Learned estimates of DFT results for materials that may not exist (not calculations):

We ran ML-r²SCAN on Zn3Rh6Au2Bi in I4/mmm and found that its shear modulus of elasticity is 58 GPa.

We ran ML-r2SCAN+rVV10 on R-3m RbLaSe2(0001) on R-3m Sr2NI(10-11) (remark: this method failed a lab check) and found that its work of separation (WoS) is 0.31 J/m².

We ran ML-r²SCAN on ruthenium ditelluride (RuTe2) in Pnnm and found that its ε_inf is 17.4.

We ran ML-r²SCAN on Lu3Al2Ga4 in I-4 and found that its bulk elastic modulus is 82 GPa.

When ZrPtCu4 in F-43m is calculated with ML-r²SCAN, the plasma frequency is 2.70 eV.

When Ta7Ti5Tc3Ru6 in R-3m is calculated with ML-r²SCAN, the ΔEf is -0.60 eV/atom.

When LuTe2 in P4/mmm is calculated with ML-r2SCAN+rVV10, the bulk elastic modulus is 57 GPa.

When Na4LaCe3S8 in R-3m is calculated with ML-r²SCAN, the bulk elastic modulus is 43.8 GPa.

We ran ML-r2SCAN+rVV10 on a-Al-Hf-Si-O-N (cation ratio Al:Hf:Si = 60:28:12, N/(N+O) = 0.27) (remark: a learned potential made the glass) and found that its Young's modulus is 162 GPa.

When WMo3Se8 in P-6m2 is calculated with ML-HSE06, the predicted energy band gap is 1.33 eV.

We ran ML-r2SCAN+rVV10 on Rb2HfI2Cl4 in I4/mmm and found that its CBM effective mass is 1.95 m_e.

We ran ML-r2SCAN+U on BaNiAs2O7 in P2_1/c and found that its ΔEf is -1.89 eV/atom.

We ran ML-r²SCAN on the (100) surface of Ti12Sn13 in I4/m and found that its WF is 4.31 eV.

When the NaTa0.75Nb0.25O3/KTa0.25Nb0.75O3 interface, coherently strained to (001)-oriented Sr0.5Ca0.5SnO3 is calculated with an ML model of a dielectric-dependent hybrid + SOC (remark: this method failed a lab check), the conduction band offset (KTa0.25Nb0.75O3 relative to NaTa0.75Nb0.25O3) is -0.65 eV.

When the CaLaY(001) surface in Pbam is calculated with ML-r²SCAN, the surface energy σ is 0.69 J/m².

We ran ML-r²SCAN on the MnZr4O10(110) surface in I4_1/a and found that its r2SCAN-calculated carbon adsorption energy ΔE_C is 3.64 eV.